{"formula": "Y6Ag3CN3O5", "sg": "#129", "xc": "ML-r²SCAN", "shear modulus of elasticity [GPa]": 55}
{"formula": "Y2Ag2Zn", "sg": "Immm", "case": "(111) surface", "xc": "ML-r²SCAN", "vacuum work function [eV]": 3.38}
{"formula": "silver mercury aluminum sulfide (AgHg2AlS4)", "sg": "#121", "xc": "ML-r²SCAN", "ion-clamped dielectric constant": 7.01}
{"formula": "VNi3 (112) contact on MgF2 (110)", "xc": "ML-r2SCAN+rVV10 with HSE06 band edges", "remark": "this method failed a lab check", "n-SBH [eV]": 2.89}
{"formula": "YAuZn3 intermetallic", "sg": "#63", "case": "(010) surface", "xc": "ML-r²SCAN", "specific surface energy [J/m^2]": 1.16}
{"formula": "ZrSiTe4", "sg": "#36", "case": "fluorine at the tellurium position (F(Te))", "xc": "ML-DD-RSH-CAM", "remark": "further charges may be stable", "E(0/+1) - E_VBM [eV]": 0.74}
{"formula": "amorphous 95La2O3·5Nb2O5", "xc": "ML-r2SCAN+rVV10", "remark": "a learned potential made the glass", "E-modulus [GPa]": 77}
{"formula": "hafnium zirconium nitride (Hf2ZrN)", "sg": "#166", "xc": "ML-r²SCAN", "bulk elastic modulus [GPa]": 146}
{"formula": "Na2Hf2AlPd", "sg": "C2221", "case": "(111) surface", "xc": "ML-r²SCAN", "specific surface energy [J/m^2]": 0.71}
{"formula": "amorphous 60.1SiO2·22.7K2O·17.2CaO", "xc": "ML-r2SCAN+rVV10", "remark": "a learned potential made the glass", "density ρ [g/cm^3]": 2.48}
{"formula": "Cs3Ge2BS11", "sg": "#9", "xc": "ML-HSE06", "estimated VBM–CBM gap [eV]": 3.34}
{"formula": "strontium scandium titanium sulfide (SrSc2TiS6)", "sg": "#164", "case": "sulfur on the scandium site (S(Sc)), optimal growth conditions for forming the defect", "xc": "ML-r2SCAN+rVV10 with HSE06 band edges", "remark": "further charges may be stable", "defect formation energy with E_F halfway between the VBM and CBM [eV]": 1.62}
{"formula": "DyCl3 (010) covered by YNiSb (110)", "xc": "ML-r2SCAN+rVV10", "remark": "this method failed a lab check", "W_sep [J/m^2]": 0.40}
{"formula": "a-W16Se84", "xc": "ML-r2SCAN+rVV10", "remark": "a learned potential made the glass", "formation energy per atom [eV per atom]": -0.22}
{"formula": "barium dysprosium palladium oxide (Ba2Dy4Pd3O14)", "sg": "#157", "xc": "ML-HSE06", "ion-clamped dielectric constant": 4.99}
{"formula": "As4Al13(11-1)", "sg": "#12", "xc": "ML-r²SCAN", "vacuum work function [eV]": 4.21}